Q: What does ML-r²SCAN+U give for monoclinic Ag2Sr2O3 (space group C2/m, monoclinic)?
A: The me* is 0.7 m0.